Surrogate-model predictions

monoclinic HfO2, nearest-neighbor pair of a N interstitial and the O vacancy / estimated HSE06 / binding energy (attraction positive) for v_O(+2) + N_i(-1) → v_O–N_i(+1) 2.39 eV
monoclinic ZrO2 (P21/c), La on the Zr sublattice next to substitutional Ba on the Zr site / ML-HSE06 / binding energy of the pair in charge state -3 -0.09 eV
garnet Y3Al5O12, interstitial Ta atoms [+3] / ML-estimated HSE06 / migration enthalpy 1.48 eV
CaF2, N_F bound to a nearest-neighbour F vacancy in charge state -1, fluorite-type / surrogate r2SCAN / migration energy 1.41 eV
InGaZnO4 (P2/m), Be_In-Be_Zn complex, an ordered alloy / estimated HSE06 / fixed-charge binding energy for Be_In(0) + Be_Zn(0) → Be_In–Be_Zn(0) 0.12 eV
zircon, ZrSiO4, Al at a Zr site paired with a Be atom occupying a Si site / surrogate HSE06 / pair binding energy at total charge -2 0.15 eV
cubic Y2O3, tantalum atom occupying an yttrium site next to interstitial hydrogen / ML-HSE06 (remark: shallow levels aren't counted) / +1/0 ionization level above the VBM 4.81 eV
α-Al2O3, N_int with charge -1 / ML-predicted r2SCAN / migration barrier 1.68 eV
2H-MoS2 (P63/mmc), complex of selenium at a sulfur site and tellurium substituting for sulfur / ML-predicted HSE06 / neutral complex dissociation energy -0.11 eV
zinc-blende GaSb (F-43m), F_Sb-Na_i complex / ML-HSE06 / reaction energy gain for F_Sb(-2) + Na_i(+1) → F_Sb–Na_i(-1) 1.09 eV
HfZrO4 (Pc), 1NN complex of the I-on-O substitution with Ca at a site normally held by Zr, an ordered alloy / ML-predicted HSE06 / neutral-state association energy 4.81 eV
ZnTe (F-43m), nearest-neighbor pair of Y in place of one Zn atom and a B atom occupying a Zn site / ML-predicted HSE06 / binding energy when E_F lies at the conduction band's bottom 0.47 eV